Crystal, Theory, Remark, E_c − E_F at the interface [eV]
ZrB12/InAlAs2 (001) metal-semiconductor junction, ML-r2SCAN with HSE06 band edges, this method failed a lab check, 0.43
La5Si3/GaN (0001) metal-semiconductor junction, ML-r2SCAN with HSE06 band edges, this method failed a lab check, 0.42
CaBi2/O-terminated diamond (001) metal-semiconductor junction, ML-r2SCAN with HSE06 band edges, this method failed a lab check, 3.74
ZrRuSi on InP(001), ML-r2SCAN with HSE06 band edges, this method failed a lab check, 0.34
TaRu/AlGaSb2 (110) metal-semiconductor junction, ML-r2SCAN with HSE06 band edges, this method failed a lab check, 0.42
"Pt3In on Si(110), with segregated Au", ML-r2SCAN with HSE06 band edges, this method failed a lab check, 0.70
HfNi2Si2/diamond (001) metal-semiconductor junction, ML-r2SCAN with HSE06 band edges, this method failed a lab check, 4.32
Ni3Si/AlGaN2 (0001) metal-semiconductor junction, ML-r2SCAN with HSE06 band edges, this method failed a lab check, 2.19
ZrH/CdTe (110) metal-semiconductor junction, ML-r2SCAN with HSE06 band edges, this method failed a lab check, -0.03
Sc5Si3/GaSb (110) metal-semiconductor junction, ML-r2SCAN with HSE06 band edges, this method failed a lab check, 0.24
Ni2B/GaN (000-1) metal-semiconductor junction, ML-r2SCAN with HSE06 band edges, this method failed a lab check, 0.61
LaGe/3C-SiC (110) metal-semiconductor junction, ML-r2SCAN with HSE06 band edges, this method failed a lab check, 0.62
ZrIr3/N-terminated diamond (110) metal-semiconductor junction, ML-r2SCAN with HSE06 band edges, this method failed a lab check, 2.76
YGe/In2AsP (001) metal-semiconductor junction, ML-r2SCAN with HSE06 band edges, this method failed a lab check, -0.28
YC2 on CdTe(110), ML-r2SCAN with HSE06 band edges, this method failed a lab check, -0.07
RhTe/ZnO (000-1) metal-semiconductor junction, ML-r2SCAN with HSE06 band edges, this method failed a lab check, 1.40
W on GaN(0001), ML-r2SCAN with HSE06 band edges, this method failed a lab check, 0.72
VB/ZnO (10-10) metal-semiconductor junction, ML-r2SCAN with HSE06 band edges, this method failed a lab check, -0.11
Hf3Rh5 on AlGaN2(000-1), ML-r2SCAN with HSE06 band edges, this method failed a lab check, 1.95
Ta3Sn/GaN (000-1) metal-semiconductor junction, ML-r2SCAN with HSE06 band edges, this method failed a lab check, 0.94
"Ta5B6 on Si(110), with segregated Pd", ML-r2SCAN with HSE06 band edges, this method failed a lab check, 0.61
MoPt2Si3/c-BN (110) metal-semiconductor junction, ML-r2SCAN with HSE06 band edges, this method failed a lab check, 2.81
Ti2Cu3 on Ge(111), ML-r2SCAN with HSE06 band edges, this method failed a lab check, 0.48
TiSb on CdSe(0001), ML-r2SCAN with HSE06 band edges, this method failed a lab check, -0.45
Ir2Si/GaAs (001) metal-semiconductor junction, ML-r2SCAN with HSE06 band edges, this method failed a lab check, 0.68
LaSn3/InAlP2 (001) metal-semiconductor junction, ML-r2SCAN with HSE06 band edges, this method failed a lab check, 0.95
TaPd3/CdSe (0001) metal-semiconductor junction, ML-r2SCAN with HSE06 band edges, this method failed a lab check, -0.16
TiNi2Ga on β-Ga2O3(001), ML-r2SCAN with HSE06 band edges, this method failed a lab check, 0.12
TiCu/β-Ga2O3 (001) metal-semiconductor junction, ML-r2SCAN with HSE06 band edges, this method failed a lab check, -0.07
PtZn/AlN (10-10) metal-semiconductor junction, ML-r2SCAN with HSE06 band edges, this method failed a lab check, 3.23
NbB/In2AsP (110) metal-semiconductor junction, ML-r2SCAN with HSE06 band edges, this method failed a lab check, -0.06
PdZn/CdZnTe2 (001) metal-semiconductor junction, ML-r2SCAN with HSE06 band edges, this method failed a lab check, 0.63